Estimated by a model fitted to DFT

c-BN(110)/silicon carbide (110) (F-43m) stack; ML-r²SCAN+rVV10; work of separation 1.9 J/m²
cubic cobalt disilicide (111)/hexagonal strontium(0001) stack; ML-r²SCAN+rVV10; work of separation 2.1 J/m²